Estimated by a model fitted to DFT

Q: What does surrogate HSE06 give for P on O's site next to Y on Hf's site in HfO2 (space group Pca21) (remark: shallow levels aren't counted)?
A: The transition level for +4/+2 relative to the VBM is 2.19 eV.

Q: What does estimated HSE06 give for the Ge_Zr-Si_Zr pair in monoclinic ZrO2 (remark: shallow levels aren't counted)?
A: The transition level for 0/-2 relative to the VBM is 3.73 eV.